- β-(Al0.375Ga0.625)2O3–β-Al0.75In0.25GaO3 heterointerface (substrate: β-Al1.25Ga0.75O3(001)): an ML model of a dielectric-dependent hybrid + SOC (remark: this method failed a lab check) valence band offset of β-Al0.75Ga1.25O3 with respect to β-Al0.75In0.25GaO3 -0.1 eV
- yttrium scandate–La0.5Bi0.5LuO3 heterointerface (substrate: KTaO3(001)): an ML model of a dielectric-dependent hybrid + SOC (remark: this method failed a lab check) valence band offset of YScO3 with respect to La0.5Bi0.5LuO3 -1.0 eV
- SrSnO3/K0.5Na0.5NbO3 on Ba0.5Pb0.5Hf0.75Sn0.25O3(001): an ML model of a dielectric-dependent hybrid + SOC (remark: this method failed a lab check) valence band offset of SrSnO3 with respect to K0.5Na0.5NbO3 -0.8 eV
- β-(Al0.25Ga0.75)2O3–β-AlIn0.5Ga0.5O3 heterointerface (substrate: β-Al0.75Ga1.25O3(010)): an ML model of a dielectric-dependent hybrid + SOC (remark: this method failed a lab check) valence band offset of β-Al0.5Ga1.5O3 with respect to β-AlIn0.5Ga0.5O3 0.1 eV
- sodium antimonate–BiAl0.75Ga0.25O3 heterointerface (substrate: NdGaO3(001)): an ML model of a dielectric-dependent hybrid + SOC (remark: this method failed a lab check) valence band offset of NaSbO3 with respect to BiAl0.75Ga0.25O3 -1.6 eV
- lanthanum indate–Sr0.5Pb0.5ZrO3 heterointerface (substrate: LaLuO3(001)): an ML model of a dielectric-dependent hybrid + SOC (remark: this method failed a lab check) valence band offset of LaInO3 with respect to Sr0.5Pb0.5ZrO3 -0.6 eV
- lanthanum indate–lead metastannate heterointerface (substrate: GdScO3(001)): an ML model of a dielectric-dependent hybrid + SOC (remark: this method failed a lab check) valence band offset of LaInO3 with respect to PbSnO3 -0.3 eV
- Y0.5Bi0.5InO3/PbTiO3 on LaInO3(001): an ML model of a dielectric-dependent hybrid + SOC (remark: this method failed a lab check) valence band offset of Y0.5Bi0.5InO3 with respect to PbTiO3 -0.3 eV
- β-Al0.25In0.25Ga1.5O3–β-AlIn0.25Ga0.75O3 heterointerface (substrate: β-AlIn0.25Ga0.75O3(001)): an ML model of a dielectric-dependent hybrid + SOC (remark: this method failed a lab check) valence band offset of β-Al0.25In0.25Ga1.5O3 with respect to β-AlIn0.25Ga0.75O3 0.2 eV
- calcium stannate–BaSn0.25Ti0.75O3 heterointerface (substrate: SrSn0.5Ti0.5O3(001)): an ML model of a dielectric-dependent hybrid + SOC (remark: this method failed a lab check) valence band offset of CaSnO3 with respect to BaSn0.25Ti0.75O3 -0.8 eV
- KTa0.5Sb0.5O3–potassium tantalate heterointerface (substrate: KTaO3(001)): an ML model of a dielectric-dependent hybrid + SOC (remark: this method failed a lab check) valence band offset of KTa0.5Sb0.5O3 with respect to KTaO3 -0.3 eV
- NaSbO3/K0.5Na0.5SbO3 on KNb0.5Sb0.5O3(001): an ML model of a dielectric-dependent hybrid + SOC (remark: this method failed a lab check) valence band offset of NaSbO3 with respect to K0.5Na0.5SbO3 -0.1 eV
- Sr0.5Ca0.5Zr0.5Ti0.5O3–barium stannate heterointerface (substrate: BaSnO3(001)): an ML model of a dielectric-dependent hybrid + SOC (remark: this method failed a lab check) valence band offset of Sr0.5Ca0.5Zr0.5Ti0.5O3 with respect to BaSnO3 0.3 eV
- β-Al0.25Ga1.75O3/β-Al0.25Sc0.25Ga1.5O3 on β-Ga2O3(010): an ML model of a dielectric-dependent hybrid + SOC (remark: this method failed a lab check) valence band offset of β-Al0.25Ga1.75O3 with respect to β-Al0.25Sc0.25Ga1.5O3 0.0 eV
- lanthanum scandate–strontium hafnate heterointerface (substrate: PbSnO3(001)): an ML model of a dielectric-dependent hybrid + SOC (remark: this method failed a lab check) valence band offset of LaScO3 with respect to SrHfO3 0.5 eV
- β-Al0.75In0.25GaO3–β-Al0.75In0.5Ga0.75O3 heterointerface (substrate: β-Al0.75Ga1.25O3(001)): an ML model of a dielectric-dependent hybrid + SOC (remark: this method failed a lab check) valence band offset of β-Al0.75In0.25GaO3 with respect to β-Al0.75In0.5Ga0.75O3 -0.2 eV
- β-Al1.5In0.25Ga0.25O3–β-AlGaO3 heterointerface (substrate: β-Al0.25Ga1.75O3(010)): an ML model of a dielectric-dependent hybrid + SOC (remark: this method failed a lab check) valence band offset of β-Al1.5In0.25Ga0.25O3 with respect to β-AlGaO3 -0.2 eV
- β-(Al0.125Ga0.875)2O3–β-Ga2O3 heterointerface (substrate: β-Al1.5In0.25Ga0.25O3(010)): an ML model of a dielectric-dependent hybrid + SOC (remark: this method failed a lab check) valence band offset of β-Al0.25Ga1.75O3 with respect to β-Ga2O3 0.0 eV
- lanthanum gallate–YLuO3 heterointerface (substrate: BiScO3(001)): an ML model of a dielectric-dependent hybrid + SOC (remark: this method failed a lab check) valence band offset of LaGaO3 with respect to YLuO3 -0.4 eV
- sodium tantalate–calcium hafnate heterointerface (substrate: SrTiO3(001)): an ML model of a dielectric-dependent hybrid + SOC (remark: this method failed a lab check) valence band offset of NaTaO3 with respect to CaHfO3 0.0 eV
- β-Al0.5In0.25Ga1.25O3–β-(Al0.375Ga0.625)2O3 heterointerface (substrate: β-Al0.75In0.5Ga0.75O3(010)): an ML model of a dielectric-dependent hybrid + SOC (remark: this method failed a lab check) valence band offset of β-Al0.5In0.25Ga1.25O3 with respect to β-Al0.75Ga1.25O3 0.1 eV
- KNb0.5Sb0.5O3–Y0.5Bi0.5ScO3 heterointerface (substrate: SrZr0.5Hf0.5O3(001)): an ML model of a dielectric-dependent hybrid + SOC (remark: this method failed a lab check) valence band offset of KNb0.5Sb0.5O3 with respect to Y0.5Bi0.5ScO3 -0.8 eV
- barium zirconate–Ba0.5Pb0.5HfO3 heterointerface (substrate: BiYO3(001)): an ML model of a dielectric-dependent hybrid + SOC (remark: this method failed a lab check) valence band offset of BaZrO3 with respect to Ba0.5Pb0.5HfO3 -0.7 eV
- La0.5Y0.5Ga0.5Lu0.5O3–lead titanate heterointerface (substrate: BiAl0.75Sc0.25O3(001)): an ML model of a dielectric-dependent hybrid + SOC (remark: this method failed a lab check) valence band offset of La0.5Y0.5Ga0.5Lu0.5O3 with respect to PbTiO3 -1.0 eV
- Ba0.5Ca0.5Sn0.5Ti0.5O3–potassium tantalate heterointerface (substrate: LaScO3(001)): an ML model of a dielectric-dependent hybrid + SOC (remark: this method failed a lab check) valence band offset of Ba0.5Ca0.5Sn0.5Ti0.5O3 with respect to KTaO3 -0.2 eV
- potassium niobate–Ba0.5Sr0.5Zr0.25Ti0.75O3 heterointerface (substrate: PrScO3(001)): an ML model of a dielectric-dependent hybrid + SOC (remark: this method failed a lab check) valence band offset of KNbO3 with respect to Ba0.5Sr0.5Zr0.25Ti0.75O3 0.1 eV
- lead metagermanate–yttrium orthoaluminate heterointerface (substrate: LaAlO3(001)): an ML model of a dielectric-dependent hybrid + SOC (remark: this method failed a lab check) valence band offset of PbGeO3 with respect to YAlO3 1.2 eV
- silver niobate–BiAl0.25Sc0.75O3 heterointerface (substrate: KSbO3(001)): an ML model of a dielectric-dependent hybrid + SOC (remark: this method failed a lab check) valence band offset of AgNbO3 with respect to BiAl0.25Sc0.75O3 0.0 eV
- K0.5Ag0.5SbO3/NaSbO3 on KTaO3(001): an ML model of a dielectric-dependent hybrid + SOC (remark: this method failed a lab check) valence band offset of K0.5Ag0.5SbO3 with respect to NaSbO3 1.1 eV
- SrSn0.5Ge0.5O3–LaAl0.5Y0.5O3 heterointerface (substrate: K0.5Ag0.5TaO3(001)): an ML model of a dielectric-dependent hybrid + SOC (remark: this method failed a lab check) valence band offset of SrSn0.5Ge0.5O3 with respect to LaAl0.5Y0.5O3 -0.3 eV
- SrSn0.75Ti0.25O3–Sr0.5Ca0.5Hf0.25Sn0.75O3 heterointerface (substrate: BaZrO3(001)): an ML model of a dielectric-dependent hybrid + SOC (remark: this method failed a lab check) valence band offset of SrSn0.75Ti0.25O3 with respect to Sr0.5Ca0.5Hf0.25Sn0.75O3 0.3 eV
- potassium tantalate–lanthanum scandate heterointerface (substrate: SrZr0.5Hf0.5O3(001)): an ML model of a dielectric-dependent hybrid + SOC (remark: this method failed a lab check) valence band offset of KTaO3 with respect to LaScO3 0.2 eV